Machine-learning estimates, not calculations

| crystal | functional | separation work [J m⁻²] |
|---|---|---|
| AlAs (110)/Bi2Se3 (0001) | surrogate r2SCAN+rVV10 | 0.2 |